# Properties predicted by machine learning for materials that may not exist

amorphous SiO2-SrO-Y2O3 (molar ratio 51.3:44:4.7) was studied in ML-r²SCAN (remark: a learned potential made the glass), where its formation energy equals -3.21 eV atom⁻¹.

amorphous Si0.59Al0.32La0.09O1.22N0.38 was studied in ML-r²SCAN (remark: a learned potential made the glass), where its formation energy equals -2.55 eV atom⁻¹.

Within ML-r²SCAN, amorphous TiO2-Sc2O3-Ta2O5 (molar ratio 63.9:23.1:12.9) (remark: a learned potential made the glass) is found to have a formation energy of -2.99 eV atom⁻¹.

Within ML-r²SCAN, amorphous Si0.92Al0.08O1.47N0.32 (remark: a learned potential made the glass) is found to have a formation energy of -2.51 eV atom⁻¹.

amorphous Al0.66Mg0.34O1.02N0.21 was studied in ML-r²SCAN (remark: a learned potential made the glass), where its formation energy equals -2.65 eV atom⁻¹.

amorphous Ta2O5-SiO2-TiO2 (molar ratio 32.5:59.6:7.9) was studied in ML-r²SCAN (remark: a learned potential made the glass), where its formation energy equals -2.93 eV atom⁻¹.

Within ML-r²SCAN+D3, amorphous S77As23 (remark: a learned potential made the glass) is found to have a formation energy of 0.01 eV atom⁻¹.

Within ML-r²SCAN, amorphous Ca0.6Si0.29Al0.11O0.72N0.42 (remark: a learned potential made the glass) is found to have a formation energy of -2.42 eV atom⁻¹.

amorphous SiO2-Al2O3-MgO (molar ratio 58.2:26.6:15.2) was studied in ML-r²SCAN (remark: a learned potential made the glass), where its formation energy equals -2.99 eV atom⁻¹.

amorphous Te64Ge25Si11 was studied in ML-r²SCAN+D3 (remark: a learned potential made the glass), where its formation energy equals 0.05 eV atom⁻¹.

Within ML-r²SCAN, amorphous SiO2-La2O3-MgO (molar ratio 82.4:7:10.7) (remark: a learned potential made the glass) is found to have a formation energy of -3.02 eV atom⁻¹.

Within ML-r²SCAN+D3, amorphous Te50Se26Ca15Sb9 (remark: a learned potential made the glass) is found to have a formation energy of -0.29 eV atom⁻¹.

Within ML-r²SCAN+D3, amorphous As55Se45 (remark: a learned potential made the glass) is found to have a formation energy of 0.02 eV atom⁻¹.

amorphous Si80Al7Y7Sr6 oxide was studied in ML-r²SCAN (remark: a learned potential made the glass), where its formation energy equals -3.02 eV atom⁻¹.

Within ML-r²SCAN, amorphous Al79Si21 oxide (remark: a learned potential made the glass) is found to have a formation energy of -3.07 eV atom⁻¹.

amorphous Sb56Se44 was studied in ML-r²SCAN+D3 (remark: a learned potential made the glass), where its formation energy equals -0.10 eV atom⁻¹.

amorphous Si21Te71Se8 was studied in ML-r²SCAN+D3 (remark: a learned potential made the glass), where its formation energy equals 0.01 eV atom⁻¹.

Within ML-r²SCAN+D3, amorphous Te62S27Sb8Si3 (remark: a learned potential made the glass) is found to have a formation energy of 0.00 eV atom⁻¹.

Within ML-r²SCAN+D3, amorphous Se35Ge31As23Ga8S3 (remark: a learned potential made the glass) is found to have a formation energy of -0.13 eV atom⁻¹.

Within ML-r²SCAN, amorphous Y62Mg38 oxynitride with 36% N (remark: a learned potential made the glass) is found to have a formation energy of -2.39 eV atom⁻¹.

amorphous MgO-Sc2O3-Al2O3-Y2O3 (molar ratio 61.1:22.2:13.2:3.5) was studied in ML-r²SCAN (remark: a learned potential made the glass), where its formation energy equals -3.18 eV atom⁻¹.

amorphous Si84La16 oxide was studied in ML-r²SCAN (remark: a learned potential made the glass), where its formation energy equals -3.04 eV atom⁻¹.

Within ML-r²SCAN+D3, amorphous Te80Sb12Si8 (remark: a learned potential made the glass) is found to have a formation energy of 0.06 eV atom⁻¹.

Within ML-r²SCAN, amorphous Al42Sb36La22 oxynitride with 39% N (remark: a learned potential made the glass) is found to have a formation energy of -2.04 eV atom⁻¹.

amorphous SiO2-Ta2O5-TiO2 (molar ratio 84.7:5.8:9.5) was studied in ML-r²SCAN (remark: a learned potential made the glass), where its formation energy equals -2.94 eV atom⁻¹.

Within ML-r²SCAN+D3, amorphous As42Ge29Si19Te10 (remark: a learned potential made the glass) is found to have a formation energy of 0.00 eV atom⁻¹.

amorphous Ga18Sb6Se59Te17 was studied in ML-r²SCAN+D3 (remark: a learned potential made the glass), where its formation energy equals -0.24 eV atom⁻¹.

Within ML-r²SCAN, Si0.89Ti0.07Ta0.04O1.843N0.118 glass (remark: a learned potential made the glass) is found to have a formation energy of -2.79 eV atom⁻¹.

Within ML-r²SCAN, amorphous MgO-Sc2O3-SiO2 (molar ratio 52.4:22:25.6) (remark: a learned potential made the glass) is found to have a formation energy of -3.19 eV atom⁻¹.

Within ML-r²SCAN, amorphous SiO2-MgO-Al2O3 (molar ratio 58:28.4:13.6) (remark: a learned potential made the glass) is found to have a formation energy of -2.97 eV atom⁻¹.

amorphous Se55As41Sb4 was studied in ML-r²SCAN+D3 (remark: a learned potential made the glass), where its formation energy equals -0.02 eV atom⁻¹.

amorphous Si0.6Ti0.4O1.71N0.19 was studied in ML-r²SCAN (remark: a learned potential made the glass), where its formation energy equals -2.73 eV atom⁻¹.